Estimated by a model fitted to DFT

estimated r2SCAN+rVV10 run on Pm-3m HfIr3(111)/P6_3/mmc Sm(0001) finished: work per unit area to separate the interface into two free surfaces = 4.03 J/m²
estimated r2SCAN+rVV10 run on Fm-3m TbN(100)/P4/nmm PrSF(001) finished: work per unit area to separate the interface into two free surfaces = 0.88 J/m²
estimated r2SCAN+rVV10 run on P-3m1 La2O2Se(0001)/R-3m KErS2(0001) finished: work per unit area to separate the interface into two free surfaces = 0.27 J/m²
estimated r2SCAN+rVV10 run on P4/mmm SrNb4O6(001)/P4_12_12 TeO2(101) (remark: this method failed a lab check: work of separation) finished: work per unit area to separate the interface into two free surfaces = 1.47 J/m²
estimated r2SCAN+rVV10 run on Pm-3m FeNi3(111)/P-4m2 InGaSb2(100) [zincblende (110)] (remark: this method failed a lab check: work of separation) finished: work per unit area to separate the interface into two free surfaces = 2.22 J/m²
estimated r2SCAN+rVV10 run on Fd-3m LiGa(110)/F-43m HfPdSn(100) (remark: this method failed a lab check: work of separation) finished: work per unit area to separate the interface into two free surfaces = 2.01 J/m²
estimated r2SCAN+rVV10 run on Fddd TiSi2(111) on Pm-3m TbHg(100) finished: work per unit area to separate the interface into two free surfaces = 2.93 J/m²
estimated r2SCAN+rVV10 run on R-3 Ba2BiSbO6(10-14)/Pa-3 PtAs2(110) finished: work per unit area to separate the interface into two free surfaces = 1.14 J/m²